Estimates for ideal, clean interfaces

estimated r²SCAN+rVV10 predicts that a GaSb (110)/trigonal GeO$_{2}$ (10-11) stack has a work of separation of 0.83 J/m².
estimated r²SCAN+rVV10 gives a Hf$_{3}$Te$_{2}$ (001)/Tm (0001) stack a work of separation of 1.68 J/m².